Properties predicted by machine learning (not calculations).

With ML-r2SCAN meta-GGA, we obtain for neutral V_O in CrSi₂₃O₄₈ in #5 (O-rich) an E_f of 3.5 eV.
With ML-r2SCAN meta-GGA, we obtain for neutral v_O in Sr₂DyVO₆ in #14 (O-rich) an E_f of 4.0 eV.
Calculations on neutral V_Ti in TaNi₁₃Pd₂Ti₄ in #83 (Ti-rich) with ML-r2SCAN meta-GGA yield an E_f of 3.5 eV.
With ML-r2SCAN+rVV10, we obtain for neutral V_S in Zn₈Se₃S₅ in #217 (S-rich) an E_f of 4.1 eV.